Surrogate-model predictions

Task: estimate the ML-estimated r²SCAN+rVV10 result for a film of cubic Pd3Sn(111) on body-centered cubic Ta(111).
Answer: work of separation 4.2 J/m²

Task: estimate the ML-estimated r²SCAN+rVV10 result for a film of tetragonal TaO2(110) on monoclinic MgV2O6(10-1) (remark: this method failed a lab check: work of separation).
Answer: work of separation 1.5 J/m²

Task: estimate the ML-estimated r²SCAN+rVV10 result for Fm-3m ScN(100) on Fm-3m RbCl(100).
Answer: work of separation 0.36 J/m²

Task: estimate the ML-estimated r²SCAN+rVV10 result for a film of ε-GaSe(0001) on orthorhombic MoO3(100).
Answer: work of separation 0.2 J/m²

Q: What does ML-estimated r²SCAN+rVV10 give for a film of hexagonal Pt2Si3(10-10) on hexagonal Mg(0001)?
A: The work of separation is 1.82 J/m².

Task: estimate the ML-estimated r²SCAN+rVV10 result for Pt(111) on top of MoN-terminated δ-MoN-type MoN(11−20) (remark: this method has passed no lab check, and failed one on pairs that react).
Answer: work of separation 3.62 J/m²

Task: estimate the ML-estimated r²SCAN+rVV10 result for Fd-3m LaMg2(100) on P3m1 CuScS2(11-20) (remark: this method failed a lab check: work of separation).
Answer: work of separation 1.82 J/m²

Task: estimate the ML-estimated r²SCAN+rVV10 result for a film of Mn5Si3-type Y5Si3(10-10) on face-centered cubic Au(100).
Answer: work of separation 3.33 J/m²

Task: estimate the ML-estimated r²SCAN+rVV10 result for a film of MAX-phase V2GaC(0001) on orthorhombic Si2CN4(100) (remark: this method failed a lab check: work of separation).
Answer: work of separation 2.84 J/m²

Task: estimate the ML-estimated r²SCAN+rVV10 result for Pnnm OsAs2(101) on Cmcm SnSe(010).
Answer: work of separation 1.3 J/m²

Q: What does ML-estimated r²SCAN+rVV10 give for a film of pyrochlore Bi2Ir2O7(111) on orthorhombic FeAl6(001)?
A: The work of separation is 3.33 J/m².

Q: What does ML-estimated r²SCAN+rVV10 give for a film of hexagonal NbAu2(11-20) on face-centered cubic Al(100)?
A: The work of separation is 3.14 J/m².

Q: What does ML-estimated r²SCAN+rVV10 give for a film of body-centered cubic Ta(110) on cubic PbTiO3(100) (remark: this method failed a lab check: work of separation)?
A: The work of separation is 3.25 J/m².

Task: estimate the ML-estimated r²SCAN+rVV10 result for a film of cubic Nb3Pt(110) on rhombohedral LaAlO3(11-20) (remark: this method failed a lab check: work of separation).
Answer: work of separation 2.19 J/m²

Q: What does ML-estimated r²SCAN+rVV10 give for a film of tetragonal CoPt(001) on cubic PdCu3(110)?
A: The work of separation is 3.77 J/m².

Q: What does ML-estimated r²SCAN+rVV10 give for a film of trirutile MgSb2O6(100) on cubic BP(100)?
A: The work of separation is 3.7 J/m².

Task: estimate the ML-estimated r²SCAN+rVV10 result for a film of orthorhombic RuB2(110) on tetragonal Si3Ge(110) [diamond structure (100)] (remark: this method failed a lab check: work of separation).
Answer: work of separation 2.57 J/m²

Task: estimate the ML-estimated r²SCAN+rVV10 result for a film of body-centered cubic Mo(111) on orthorhombic BaZnOS(001) (remark: this method failed a lab check: work of separation).
Answer: work of separation 1.23 J/m²

Q: What does ML-estimated r²SCAN+rVV10 give for a film of delafossite PtCoO2(01-12) on orthorhombic CaSO4(100) (remark: this method failed a lab check: work of separation)?
A: The work of separation is 0.88 J/m².

Q: What does ML-estimated r²SCAN+rVV10 give for Im-3m Ta(110) on P-6m2 MoC(11-20)?
A: The work of separation is 5.13 J/m².

Q: What does ML-estimated r²SCAN+rVV10 give for a film of orthorhombic SrSi6N8(100) on tetragonal Ba2ZrO4(001)?
A: The work of separation is 1.23 J/m².

Q: What does ML-estimated r²SCAN+rVV10 give for a film of orthorhombic Cu3Ge(100) on orthorhombic YAlO3(110) (remark: this method failed a lab check: work of separation)?
A: The work of separation is 0.87 J/m².

Q: What does ML-estimated r²SCAN+rVV10 give for Pm-3m PaIr3(111) on Pm-3m BaSnO3(100) (remark: this method failed a lab check: work of separation)?
A: The work of separation is 2.63 J/m².

Task: estimate the ML-estimated r²SCAN+rVV10 result for a film of hexagonal SrPd5(10-10) on cubic YB6(110).
Answer: work of separation 3.3 J/m²

Q: What does ML-estimated r²SCAN+rVV10 give for Ca(111) on top of rock salt-type NbN(001) (remark: this method has passed no lab check, and failed one on pairs that react)?
A: The work of separation is 1.42 J/m².

Q: What does ML-estimated r²SCAN+rVV10 give for I4/mmm Bi2O2Se(101) on R-3m NaHoS2(10-11)?
A: The work of separation is 0.71 J/m².

Task: estimate the ML-estimated r²SCAN+rVV10 result for Ag(111) on top of rhombohedral perovskite-type LaAlO3(10−10) (remark: this method failed a lab check: a work of adhesion's change between two substrates).
Answer: work of separation 0.72 J/m²

Task: estimate the ML-estimated r²SCAN+rVV10 result for a film of tetragonal Sn(110) on hexagonal LiO(0001) (remark: this method failed a lab check: work of separation).
Answer: work of separation 0.71 J/m²

Task: estimate the ML-estimated r²SCAN+rVV10 result for a film of α-V3S(101) on δ-TaNi3(100).
Answer: work of separation 3.79 J/m²

Q: What does ML-estimated r²SCAN+rVV10 give for a film of monoclinic MgV2O6(001) on orthorhombic ZnSiN2(100)?
A: The work of separation is 1.33 J/m².

Q: What does ML-estimated r²SCAN+rVV10 give for a film of tetragonal Hf3Ge2(110) on orthorhombic MoO3(100) (remark: this method failed a lab check: work of separation)?
A: The work of separation is 3.02 J/m².

Q: What does ML-estimated r²SCAN+rVV10 give for R-3m Bi(01-12) on P-3m1 Co2AlSi2(0001)?
A: The work of separation is 1.34 J/m².